crystal	symmetry	functional	mh [m₀]
BaAl2Sn2O8	P4/mnc	ML-r2SCAN	4.1